Surrogate-model predictions

Crystal & Space group & Case & Functional & Remark & Result \\
\hline
α-quartz SiO2 & P3221 & F on O's site next to interstitial Na & estimated hybrid DFT (HSE06) & shallow levels aren't counted & (0/2-) transition level above the valence band 7.59 eV \\
rutile GeO$_{2}$ & - & O self-interstitial paired with the O self-interstitial & ML-hybrid DFT (HSE06) & shallow levels aren't counted & (1+/0) donor level above the valence band 0.98 eV \\
zinc-blende SiGe & F-43m & O on Ge's site next to S on Si's site, an ordered alloy & ML-estimated hybrid DFT (HSE06) & shallow levels aren't counted & (1+/0) donor level above the valence band 0.48 eV \\
wurtzite AlN & P6$_{3}$mc & Mg substitutional on Al paired with an As substitutional on N & ML-hybrid DFT (HSE06) & shallow levels aren't counted & (2+/1+) double donor level above the valence band 1.03 eV \\
cubic diamond (C) & - & interstitial Be atom paired with As on a lattice site & ML-hybrid DFT (HSE06) & shallow levels aren't counted & (2+/1+) double donor level above the valence band 2.03 eV \\
4H-SiC & P63mc & F on Si's site next to Ge on Si's site & ML-estimated hybrid DFT (HSE06) & shallow levels aren't counted & (1+/0) donor level above the valence band 1.91 eV \\
alpha-Al$_{2}$O$_{3}$ & R$\bar{3}$c & Sr substitutional on Al paired with an I substitutional on O & ML-predicted hybrid DFT (HSE06) & shallow levels aren't counted & (2+/1+) double donor level above the valence band 1.31 eV \\
sinoite (Si$_{2}$N$_{2}$O) & - & P substitutional on N paired with an As substitutional on O & surrogate hybrid DFT (HSE06) & shallow levels aren't counted & (1+/0) donor level above the valence band 1.9 eV \\
hexagonal GaN & - & Zr substitutional on Ga paired with a F substitutional on N & ML-estimated hybrid DFT (HSE06) & shallow levels aren't counted & (3+/1+) transition level above the valence band 1.89 eV \\
anatase TiO$_{2}$ & - & Mg substitutional on Ti paired with a B substitutional on Ti & estimated hybrid DFT (HSE06) & shallow levels aren't counted & (1-/3-) transition level above the valence band 1.52 eV \\
cubic Y$_{2}$O$_{3}$ & Ia$\bar{3}$ & Zn substitutional on Y paired with a Mg substitutional on Y & ML-hybrid DFT (HSE06) & shallow levels aren't counted & (1+/0) donor level above the valence band 0.86 eV \\
2H-WSe$_{2}$ & - & Li substitutional on W paired with a B substitutional on W & surrogate hybrid DFT (HSE06) & shallow levels aren't counted & (1-/2-) double acceptor level above the valence band 0.75 eV \\